Estimates, from a fitted model

ML-estimated band gap [eV]:
Ag$_2$Hg$_3$(GeS$_4$)$_2$: 2.03
SrNd$_4$Sb$_2$O$_{12}$: 4.58
Cu$_2$GeSe$_{1.1}$Te$_{1.9}$: 0.49
La$_{0.91}$Y$_{0.09}$H$_3$: 2.01
BiHS: 1.09
Ca$_3$In$_2$O$_6$: 3.76
EuAg$_2$SnS$_4$: 1.87
YbSb0.1Nb0.9O4: 4.66
Ag2ZrF2(TeO3)2: 3.07
BaGe$_{0.4}$Cu$_2$Sn$_{0.6}$Se$_4$: 1.61
Rb$_3$Zr$_6$Be$_{0.98}$Ni$_{0.02}$Cl$_{15}$: 1.40
PrFeO$_{1.2}$S$_{1.8}$: 1.22
Er$_6$Bi$_2$Pb$_6$Se$_3$S$_{15}$: 1.05
Zr$_{0.17}$Ti$_{0.83}$Se$_3$: 0.61
HTi$_2$BiO$_6$: 3.11
Mg$_2$Si$_{0.27}$Ge$_{0.73}$: 0.71
CaSeO$_2$: 3.19
In$_2$FeSe$_{0.7}$S$_{3.3}$: 1.30
Cs$_2$AgBi$_{0.21}$Sb$_{0.79}$Br$_6$: 2.14
BiTeIr: 0.24
Ge$_{0.819}$Si$_{0.091}$Ti$_{0.02}$Bi$_{0.08}$Te: 0.60
PbPd$_{0.8}$Pt$_{0.2}$F$_4$: 2.75
LiMg$_2$GaTe$_4$: 2.38
F2Te2Se: 1.72
Sr$_{0.04}$Ba$_{0.96}$Y$_2$NiO$_5$: 2.30
Ba$_6$Si$_3$O$_4$: 0.61
K$_4$H$_5$Pt$_2$C$_7$: 2.32
Rb$_3$Ta$_2$PS$_{11}$: 2.25
Zn$_{0.9}$Mg$_{0.1}$F$_2$: 8.07
Sr$_2$Be$_{0.3}$Zn$_{0.7}$AsSb: 0.93
KCa2BBr2O3: 6.45
Sr$_2$ZnNi$_2$(SO)$_2$: 1.25